# Surrogate-model predictions for known or invented materials

ZrNiCoP2 (P4mm) was studied in ML-r²SCAN, where its plasma frequency equals 3.5 eV.
LaIn2Al2 (I4/mmm) was studied in ML-r²SCAN, where its plasma frequency equals 5.2 eV.
monoclinic Pd2FeAl8 (C2/m) was studied in ML-r²SCAN, where its plasma frequency equals 3.4 eV.
Within ML-r²SCAN, orthorhombic Sr2MgAu (Amm2) is found to have a plasma frequency of 3.9 eV.
Within ML-r²SCAN, hexagonal UIrSn (P6_3/mmc) is found to have a plasma frequency of 2.2 eV.
YMgPt2P2 (P63/mmc) was studied in ML-r²SCAN, where its plasma frequency equals 4.7 eV.
Within ML-r²SCAN, orthorhombic La4NiRh2 (Fdd2) is found to have a plasma frequency of 2.0 eV.
rhombohedral Zr2ZnGe3 (R-3m) was studied in ML-r²SCAN, where its plasma frequency equals 3.4 eV.